Task: estimate the ML-r2SCAN result for 50.3ZnO·20Al2O3·20.6SiO2·9La2O3 glass (remark: a learned potential made the glass).
Answer: low-frequency dielectric constant 12

Task: estimate the ML-r2SCAN result for 72.6CaO·11.7In2O3·15.6SiO2 glass (remark: a learned potential made the glass).
Answer: low-frequency dielectric constant 13

Q: What does ML-r2SCAN give for Ti35Te57O8 glass (mass density 2.877 g cm⁻³) (remark: a learned potential made the glass)?
A: The low-frequency dielectric constant is 22.

Q: What does ML-r2SCAN give for In16Si21Te63 glass (remark: a learned potential made the glass)?
A: The low-frequency dielectric constant is 15.

Q: What does ML-r2SCAN give for amorphous B46Ge22Fe18Si14 oxide (remark: a learned potential made the glass)?
A: The low-frequency dielectric constant is 5.1.

Q: What does ML-r2SCAN give for Si0.95Ba0.05O1.1N0.567 glass (remark: a learned potential made the glass)?
A: The low-frequency dielectric constant is 6.0.

Q: What does ML-r2SCAN give for 68SiO2·32SrO glass (remark: a learned potential made the glass)?
A: The low-frequency dielectric constant is 7.2.

Q: What does ML-r2SCAN give for 84.4TeO2·12.1Nb2O5·3.5Bi2O3 glass (remark: a learned potential made the glass)?
A: The low-frequency dielectric constant is 26.

Q: What does ML-r2SCAN give for P45C22H33 glass (mass density 2.053 g cm⁻³) (remark: a learned potential made the glass)?
A: The low-frequency dielectric constant is 9.

Task: estimate the ML-r2SCAN result for 66.7WO3·33.3In2O3 glass (remark: a learned potential made the glass).
Answer: low-frequency dielectric constant 13

Task: estimate the ML-r2SCAN result for amorphous Hf67Zr18N15 oxide (remark: a learned potential made the glass).
Answer: low-frequency dielectric constant 20

Task: estimate the ML-r2SCAN result for amorphous Bi24Zr13Ag63 (remark: a learned potential made the glass).
Answer: low-frequency dielectric constant 21

Q: What does ML-r2SCAN give for amorphous Mo58Zr31Al11 oxynitride with 16% N (remark: a learned potential made the glass)?
A: The low-frequency dielectric constant is 18.

Task: estimate the ML-r2SCAN result for 76In2O3·15Ga2O3·9Al2O3 glass (remark: a learned potential made the glass).
Answer: low-frequency dielectric constant 15

Task: estimate the ML-r2SCAN result for amorphous Ta32Ga20Sb9Te39 (remark: a learned potential made the glass).
Answer: low-frequency dielectric constant 21

Q: What does ML-r2SCAN give for B0.52Al0.34Si0.14O0.628N0.628 glass (remark: a learned potential made the glass)?
A: The low-frequency dielectric constant is 6.7.

Task: estimate the ML-r2SCAN result for amorphous Sb65Ta24Sn11 oxide (remark: a learned potential made the glass).
Answer: low-frequency dielectric constant 16

Q: What does ML-r2SCAN give for 43.3In2O3·40.3SnO2·6Al2O3·10.4ZnO glass (remark: a learned potential made the glass)?
A: The low-frequency dielectric constant is 15.

Task: estimate the ML-r2SCAN result for amorphous La78Si22 oxide (remark: a learned potential made the glass).
Answer: low-frequency dielectric constant 21

Q: What does ML-r2SCAN give for amorphous Hf51Si26Ti23 oxide (remark: a learned potential made the glass)?
A: The low-frequency dielectric constant is 15.

Task: estimate the ML-r2SCAN result for Ge41As38Se21 glass (remark: a learned potential made the glass).
Answer: low-frequency dielectric constant 20

Task: estimate the ML-r2SCAN result for 67Al2O3·30Ta2O5·3Sc2O3 glass (remark: a learned potential made the glass).
Answer: low-frequency dielectric constant 12

Task: estimate the ML-r2SCAN result for Hf0.79B0.21O0.967N0.618 glass (remark: a learned potential made the glass).
Answer: low-frequency dielectric constant 20

Task: estimate the ML-r2SCAN result for amorphous N83Zr17 oxide (remark: a learned potential made the glass).
Answer: low-frequency dielectric constant 9